| Formula | Theory | Minimum interfacial distance [Å] |
|---|---|---|
| P-3m1 BaMg2Bi2(0001) on Fm-3m TaN(100), fit 2 | ML-r²SCAN+rVV10 | 2.11 |
| tetragonal BaZrN$_{2}$(001)/orthorhombic BaTiO$_{3}$(010) | ML-r²SCAN+rVV10 | 2.66 |
| rhombohedral InSe(0001) on orthorhombic Ag2BaSnSe4(010) | ML-r²SCAN+rVV10 | 3.53 |
| monoclinic Sr$_{2}$B$_{2}$O$_{5}$(101)/cubic SnTe(110) | ML-r²SCAN+rVV10 | 2.18 |
| antifluorite Ir$_{2}$P(100)/tetragonal FePt(101) | ML-r²SCAN+rVV10 | 2.58 |
| hexagonal Tc(0001)/hexagonal V$_{2}$AlC(0001) | ML-r²SCAN+rVV10 | 2.50 |
| hexagonal Dy(0001)/tetragonal MoSi$_{2}$(001) | ML-r²SCAN+rVV10 | 2.75 |
| CsCl-type LiTl(111)/tetragonal SnO$_{2}$(110) | ML-r²SCAN+rVV10 | 1.85 |
| rhombohedral LiPb(10$\bar{1}$1)/cubic SiC$_{2}$N$_{4}$(110) | ML-r²SCAN+rVV10 | 1.97 |
| tetragonal Pd$_{4}$Se(001)/cubic BAs(100) | ML-r²SCAN+rVV10 | 2.12 |
| P63/mmc BN(0001) on I-42d CuInS2(110) | ML-r²SCAN+rVV10 | 3.24 |
| Fm-3m LaH2(111) on Imm2 Cu2SnTe3(101) | ML-r²SCAN+rVV10 | 2.28 |
| pyrochlore Gd$_{2}$Ti$_{2}$O$_{7}$(100)/tetragonal AlInAs$_{2}$(100) [zincblende (110)] | ML-r²SCAN+rVV10 | 1.73 |
| tetragonal Mo$_{3}$B$_{2}$(100)/hexagonal SrTa$_{4}$O$_{11}$(11$\bar{2}$0) | ML-r²SCAN+rVV10 | 1.92 |
| rock-salt LiI(100)/cubic NaF(100) | ML-r²SCAN+rVV10 | 1.92 |
| orthorhombic GeF$_{2}$(011)/orthorhombic RbO(001), lattice match 2 | ML-r²SCAN+rVV10 | 2.91 |